Machine-learning estimates, not calculations

At the surrogate r²SCAN+rVV10 level, CuBr(100)/cubic C(100) shows a W_sep of 2 J m⁻².

At the surrogate r²SCAN+rVV10 level, P42/mnm IrO2(110) on P4132 Ta3Al2C(100) shows a W_sep of 4.35 J m⁻².

At the surrogate r²SCAN+rVV10 level, Fm-3m Pt(111) on I41/amd Sn(100) shows a W_sep of 3.12 J m⁻².

At the surrogate r²SCAN+rVV10 level, polar orthorhombic hafnia-type ZrO2(110) covered by AgMg(110) (remark: this method failed a lab check: a work of adhesion's change between two substrates) shows a W_sep of 1.28 J m⁻².